Values estimated by a neural network for possibly hypothetical materials (not first-principles results)

compound  space group  system  method  VBM depth below vacuum [eV]
C1 Co1 O3  C2/c, monoclinic  (110) surface plane  ML-r2SCAN  6.0
C32H28Cu2N4O12  P-1  (01-2) surface  ML-r2SCAN+rVV10  5.6
Ac1 Al1 Cd2 O5  I4/mcm, tetragonal  (101) surface plane  ML-r2SCAN  5.5
Fe1 Na1 O2  Pbca, orthorhombic  (102) surface plane  ML-r2SCAN  3.9
Co1 O3 Th1  Pnma, orthorhombic  (010) surface plane  ML-r2SCAN+U+rVV10  5.2
Ba1 Mg1 Si1  Pnma, orthorhombic  (111) surface plane  ML-r2SCAN  2.2
Li2O  P-3m1  (0001) surface  ML-r2SCAN  3.8
Ag3 Bi1 Hf1 In2 O8  R3, rhombohedral  (11-20) surface plane  ML-r2SCAN  5.5
Sn3GeO8  Cmmm  (100) surface  ML-r2SCAN  7.8
LiAgZn4Al2O8  Pm  (001) surface  ML-r2SCAN  5.6
As1 Na1 S2 Sc2  R3m, rhombohedral  (01-18) surface plane  ML-r2SCAN  4.5
Al2 Se5  Pnnm, orthorhombic  (120) surface plane  ML-r2SCAN  5.7
Rb5CuO2Se  P4/mmm  (100) surface  ML-r2SCAN+rVV10  1.9
MgSeO3·3H2O  P213  (210) surface  ML-r2SCAN  6.5
ordered In0.5GaAl0.5O3  P21/c, monoclinic  (10-1) surface plane  ML-r2SCAN+rVV10  6.9
RaYAlTiO6  Pc  (210) surface  ML-r2SCAN  5.5